Learned estimates of DFT results for known or invented materials:

Compound & Space group & Method & Resistivity ρ at 300 K [micro-ohm cm] \\
\hline
ScPd8Te2 (scandium palladium telluride) & Immm & ML-DFT (PBEsol) & 31.1 \\